Values estimated by a neural network for possibly hypothetical materials (not simulated directly).

With ML-DFT-LDA, we obtain for the (221) surface of SiTi3 (space group Fm-3m) a vacuum work function of 4.01 eV.
With an ML model of the study of adsorption in HSE06+D4 (starting from r2SCAN's structures), we obtain for Li₂BaAsP(1 0 5) (space group No. 107) a S adsorption energy (HSE06+D4) of -1.54 eV.
With ML-r2SCAN+rVV10 with HSE06 band edges, we obtain for rhombohedral Ba₂NF (0001) on a tetragonal Cu₂WS₄ (001) substrate a band offset VBM(Ba₂NF) − VBM(Cu₂WS₄) of 1.46 eV.
Calculations on In0.375Ga0.625As/InP on GaAs(110) with ML-HSE06 + SOC (remark: this method failed a lab check) yield a band offset CBM(InP) − CBM(In₀.₃₇₅Ga₀.₆₂₅As) of 0.15 eV.